orthorhombic Mg<sub>6</sub>Sc<sub>3</sub>Ni<sub>2</sub>Rh<sub>3</sub>Au<sub>24</sub> [Immm, orthorhombic] by ML-r²SCAN -> imaginary relative permittivity (2nk) at 633 nm 18.8
Ge<sub>17</sub>As<sub>50</sub>Te<sub>16</sub>Se<sub>17</sub> glass by ML-r²SCAN+rVV10 (remark: a learned potential made the glass) -> mean coordination number ⟨r⟩ 2.8